Rough figures, taken from calculations and perturbed at random.

Note on Ge vacancy in α-quartz GeO2 (P3121) (remark: v_Ge(-4) may not be converged; v_Ge can rearrange into a lower defect): (2−/4−) thermodynamic transition level above the valence band edge with approximate r²SCAN is 3.94 eV.
For a pair made of Al on the Hf site and C on the O site in ZrHfO₄ (Pc, no. 7, ordered alloy phase) (remark: the host may rearrange around C_O(+4)), approximate PBE0 gives the binding energy for Al_Hf⁻ + C_O⁴⁺ -> (Al_Hf–C_O)³⁺ (positive = bound) as about 2.9 eV.
With approximate r²SCAN, the energy change on moving the impurity from bulk germanium to the interface for Ga incorporated on Ge or Si sites at the boundary between the Ge layer and the underlying Si(110) (1.59×10¹⁴ cm⁻²) is about 0.12 eV.
The approximate r²SCAN number for the (0/3−) thermodynamic transition level above the valence band edge of F on O's site next to a vacancy of Zr in monoclinic ZrO2 (P21/c) (remark: the host may rearrange around F_O–v_Zr(0); F_O–v_Zr can rearrange into a lower defect) is 1.45 eV.
We report the approximate r²SCAN (Ansatz, on a learned potential's structure, mesh ang: 32) E_seg per defect for a Σ11(332) grain boundary in Rh, second form, with C in hole 1 and H in hole 2 and S for its roomy atom and C for its tight atom as about -0.50 eV.
